Rough figures, taken from calculations and perturbed at random.

For reference, the approximate r2SCAN E(2+/0) - E_VBM for a defect pair of silicon-site arsenic and fluorine at an interstitial site (As(Si)–F(i)) in zinc-blende Si0.5Ge0.5 (ordered alloy phase) (remark: As_Si–F_i(+2) can rearrange into a lower defect) is about -0.3 eV.
For a system consisting of interstitial platinum diffusion in θ-alumina (C2/m, neutral), the approximate r2SCAN migration barrier Em in the [0 1 0] direction is about 0.77 eV.
In the approximate r2SCAN description of a defect pair of hafnium-site lutetium and copper at an interstitial site (Lu(Hf)–Cu(i)) in monoclinic hafnium oxide, the binding energy of the complex (Lu(Hf) (q = -1) + Cu(i) (q = +2) ⇌ (Lu(Hf)–Cu(i)) (q = +1), energy cost of separating the pair) is 0.3 eV.
The predicted metastable E_CBM - E(2−/3−) for a defect pair of germanium-site hafnium and a germanium vacancy (Hf(Ge)–V(Ge)) in α-quartz germanium dioxide (P3_121) (remark: Hf_Ge–v_Ge(-2) can rearrange into a lower defect), using approximate HSE06, is about 0.4 eV.
With exchange and correlation described by approximate r2SCAN, the binding energy of the complex (F(O) (q = +1) + P(Si) (q = +1) ⇌ (F(O)–P(Si)) (q = +2), energy cost of separating the pair) for a defect pair of oxygen-site fluorine and silicon-site phosphorus (F(O)–P(Si)) in zircon-type ZrSiO4 is about -1.21 eV.
The entry for F-43m AlAs(110) on Aem2 Bi2TeO5(100) records the approximate r²SCAN+rVV10 with HSE06 band edges CBM of AlAs relative to Bi2TeO5 as about 1.1 eV.
The entry for a defect pair of silicon-site arsenic and carbon-site chlorine (As(Si)–Cl(C)) in 4H-silicon carbide (remark: As_Si–Cl_C(+4) may not be converged) records the approximate HSE06 E_CBM - E(4+/3+) as about 2.96 eV.
